Learned estimates of DFT results for possibly hypothetical materials.

crystal & symmetry & method & remark & result \\
\hline
Sr$_{3}$N & P6$_{3}$/mcm, no. 193 & ML-r²SCAN & - & predicted band gap 0.00 eV \\
CuZn (110)/corundum-structured In$_{2}$O$_{3}$ (01$\bar{1}$2) & - & ML-r²SCAN+rVV10 & this method failed a lab check & work of separation 1.62 J/m² \\
Pmc2$_{1}$ AlGaN$_{2}$ (100) [wurtzite (11-20)] covered by Pnma NiSi (001) & - & ML-r²SCAN+rVV10 with HSE06 band edges & this method failed a lab check & electron barrier 1.75 eV \\
TiRe on GaAs(001) & - & ML-r²SCAN & - & interface energy 0.50 J/m² \\